Machine-learning estimates for materials that may not exist (not simulated directly):

crystal; theory; remark; valence band offset ΔE_v (positive if lower in the second layer) [eV]
KTaO3/NaSbO3 on GdScO3(001); an ML model of a dielectric-dependent hybrid+SOC; this method failed a lab check; 0.41
β-Al0.75In0.25GaO3/β-Al0.25In0.5Ga1.25O3 heterostructure, pseudomorphic on β-Al0.5In0.5GaO3(001); an ML model of a dielectric-dependent hybrid+SOC; this method failed a lab check; -0.12
β-Al0.25In0.5Ga1.25O3/β-(Al0.75In0.25)2O3 heterostructure, pseudomorphic on β-AlGaO3(010); an ML model of a dielectric-dependent hybrid+SOC; this method failed a lab check; 0.42
β-Al0.25In0.25Ga1.5O3/β-(Al0.625Ga0.375)2O3 heterostructure, pseudomorphic on β-AlIn0.25Ga0.75O3(−201); an ML model of a dielectric-dependent hybrid+SOC; this method failed a lab check; 0.43
LaAl0.25Ga0.75O3/Na0.5Ag0.5NbO3 heterostructure, pseudomorphic on BiAl0.75Ga0.25O3(001); an ML model of a dielectric-dependent hybrid+SOC; this method failed a lab check; -0.94
β-(Al0.75In0.25)2O3/β-Al0.25In0.25Ga1.5O3 heterostructure, pseudomorphic on β-Ga2O3(−201); an ML model of a dielectric-dependent hybrid+SOC; this method failed a lab check; -0.18
KTa0.25Nb0.75O3/KTaO3 heterostructure, pseudomorphic on SrZr0.75Sn0.25O3(001); an ML model of a dielectric-dependent hybrid+SOC; this method failed a lab check; 0.17
La0.5Bi0.5InO3/BaTiO3 heterostructure, pseudomorphic on NdScO3(001); an ML model of a dielectric-dependent hybrid+SOC; this method failed a lab check; 0.50
PbHf0.25Ti0.75O3/PbHfO3 heterostructure, pseudomorphic on Ca0.5Pb0.5HfO3(001); an ML model of a dielectric-dependent hybrid+SOC; this method failed a lab check; 0.11
KNbO3/SrZr0.75Hf0.25O3 heterostructure, pseudomorphic on LaScO3(001); an ML model of a dielectric-dependent hybrid+SOC; this method failed a lab check; 0.65
KNbO3/PbSnO3 on BaZrO3(001); an ML model of a dielectric-dependent hybrid+SOC; this method failed a lab check; -0.01
CaHfO3/PbZr0.5Ti0.5O3 heterostructure, pseudomorphic on Sr0.5Pb0.5SnO3(001); an ML model of a dielectric-dependent hybrid+SOC; this method failed a lab check; -1.31
SrTi0.75Ge0.25O3/AgTaO3 on Y0.5Bi0.5LuO3(001); an ML model of a dielectric-dependent hybrid+SOC; this method failed a lab check; -0.18
Sr0.5Ca0.5ZrO3/SrSnO3 on SrZr0.25Sn0.75O3(001); an ML model of a dielectric-dependent hybrid+SOC; this method failed a lab check; 0.13
β-AlIn0.5Ga0.5O3/β-AlIn0.25Ga0.75O3 heterostructure, pseudomorphic on β-Al1.5Ga0.5O3(−201); an ML model of a dielectric-dependent hybrid+SOC; this method failed a lab check; 0.31
CaZrO3/Ba0.5Sr0.5Sn0.5Ti0.5O3 heterostructure, pseudomorphic on SrSnO3(001); an ML model of a dielectric-dependent hybrid+SOC; this method failed a lab check; -0.18